Surrogate-model predictions

ML-predicted HSE06 hybrid DFT predicts that a Co interstitial defect adjacent to a C self-interstitial in 4H-carborundum has a binding energy (positive if they attract) (Fermi level at the valence band's top) of -0.95 eV. ML-HSE06 hybrid DFT predicts that P on O's site next to Zr on Hf's site in HfO2 [Pca21] (remark: shallow levels aren't counted) has a transition level above valence band (+7/+5) of 1.34 eV.